Surrogate-model predictions

[ML-predicted r2SCAN+rVV10] R-3c Cr2O3(01-12)/R-3c NdAlO3(10-14): work of separation (WoS) = 1.87 J m⁻²
[ML-predicted r2SCAN+rVV10] P63/mmc SrAgP(10-14)/Pm-3m Na3OCl(100): work of separation (WoS) = 0.95 J m⁻²
[ML-predicted r2SCAN+rVV10] R-3 Mo3Te4(01-12) on Fm-3m PbF2(110) (remark: this method failed a lab check: work of separation): work of separation (WoS) = 0.33 J m⁻²
[ML-predicted r2SCAN+rVV10] Pm-3m ThRh3(100)/Pm-3m BaZrO3(110) (remark: this method failed a lab check: work of separation): work of separation (WoS) = 1.63 J m⁻²
[ML-predicted r2SCAN+rVV10] P-3m1 Er2O2Se(0001)/F-43m GaN(111)A: work of separation (WoS) = 2.23 J m⁻²
[ML-predicted r2SCAN+rVV10] P63/mmc Be(0001)/Pm-3m Ni3Ge(111): work of separation (WoS) = 3.68 J m⁻²
[ML-predicted r2SCAN+rVV10] Fm-3m TiN(100)/Fm-3m ScS(100): work of separation (WoS) = 0.79 J m⁻²
[ML-predicted r2SCAN+rVV10] Pm-3m TbHg(111)/P213 CoSi(111): work of separation (WoS) = 3.17 J m⁻²